Rough figures, taken from calculations and perturbed at random

compound & symmetry & case & method & remark & complex binding energy, S_O(+4) + Li_i(+1) → S_O–Li_i(+5) [eV] \\
\hline
β-Ga2O3 & C2/m & sulfur on the oxygen site paired with a Li_i interstitial & approximate HSE06 & S_O–Li_i(+5) may not be converged; S_O(+4) may not be converged; the host may rearrange around S_O(+4) & -1.18 \\